Estimates for ideal, clean interfaces

At the ML-r²SCAN+rVV10 level, Y3GaO6 (110) [Cmc2_1]/Ba2ZnBi2 (011) [Ibam] shows an interfacial work of separation of 0.9 J m⁻².
At the ML-r²SCAN+rVV10 level, iron (110) [Im-3m]/TiAlN2 (110) [P4/mmm] [rock salt (100)] shows an interfacial work of separation of 2.5 J m⁻².
According to ML-r²SCAN+rVV10, a platinum (111)/scandium nitride (001) stack (remark: this method failed its lab check) has an interfacial work of separation of 2.2 J m⁻².
At the ML-r²SCAN+rVV10 level, Fm-3m Ag(100) on Fm-3m RbCl(110) (remark: this method failed a lab check: work of separation) shows an interfacial work of separation of 0.4 J m⁻².